Machine-learning estimates, not calculations

wurtzite GaN (P63mc), extra Na atom between lattice sites and Sn substituting for Ga on neighbouring sites
functional: estimated HSE06
Fermi-level-dependent binding energy at the valence band's top: -0.45 eV

wurtzite AlN, interstitial H next to interstitial N
functional: surrogate HSE06
binding energy (positive if they attract) (H_i(-1) + N_i(-3) → H_i–N_i(-4)): -0.71 eV

monoclinic Ga2O3, Ba on Ga's site next to S on O's site
functional: surrogate HSE06
binding energy (positive if they attract) (between neutral defects): 0.67 eV

3C-SiC, extra Fe atom between lattice sites paired with one Be atom in place of a host Si atom at nearest-neighbour distance
functional: ML-estimated HSE06
binding energy in the neutral charge state: 4.18 eV

α-Al2O3, Si substituting for Al beside P replacing an O atom
functional: ML-HSE06
complex binding energy, P_O(+1) + Si_Al(+1) → P_O–Si_Al(+2): 0.18 eV

2H-MoS2 (P63/mmc), C at a site normally held by S in the first coordination shell of Li on the Mo sublattice
functional: ML-predicted HSE06
stabilization energy of the pair in C_S(0) + Li_Mo(0) → C_S–Li_Mo(0): 1.79 eV

α-quartz SiO2 (P3221), complex of substitutional F on the O sublattice and interstitial Cu
functional: surrogate HSE06
binding energy of the 0 complex: 2.59 eV

A-type La2O3, Re occupying one La site next to Sn at a site normally held by La
functional: ML-estimated HSE06
fixed-charge binding energy (q = +3): 0.29 eV

zinc-blende SiGe, Cu on Ge's site next to S on Ge's site, an ordered alloy
functional: ML-predicted HSE06
energy lowering upon pairing, Cu_Ge(-1) + S_Ge(+2) → Cu_Ge–S_Ge(+1): 1.05 eV

Si2N2O (Cmc21), N on O's site next to Sr on Si's site
functional: ML-estimated HSE06
binding energy (positive if they attract) (N_O(0) + Sr_Si(+2) → N_O–Sr_Si(+2)): 2.42 eV

zinc-blende CdTe (F-43m), Mg on Cd's site next to interstitial Co
functional: ML-estimated HSE06
energy lowering upon pairing, Mg_Cd(0) + Co_i(+2) → Mg_Cd–Co_i(+2): 0.07 eV

crystalline InGaZnO4, with Ga and Zn ordered in rows, 1NN complex of a single Hf atom replacing In with B at a site normally held by In
functional: estimated HSE06
complex binding energy with E_F at the valence band's top: -0.02 eV

β-Si3N4, nearest-neighbour pair of a single Ca atom replacing Si and Sb occupying one Si site
functional: ML-predicted HSE06
binding energy for all-neutral constituents: 3.84 eV

m-HfO2, Nb at a Hf site paired with a Mn atom at an interstitial site
functional: ML-HSE06
association energy for Nb_Hf(0) + Mn_i(-1) → Nb_Hf–Mn_i(-1): 0.55 eV

diamond cubic Si (Fd-3m), nearest-neighbour pair of substitutional N on the Si site and an interstitial Fe atom
functional: surrogate HSE06
binding energy (positive if they attract) (Fermi level at the valence band's top): 0.55 eV

baddeleyite (ZrO2), Re-on-Zr substitution directly beside P substituting for O
functional: surrogate HSE06
binding energy (positive if they attract) (P_O(-1) + Re_Zr(+2) → P_O–Re_Zr(+1)): 1.47 eV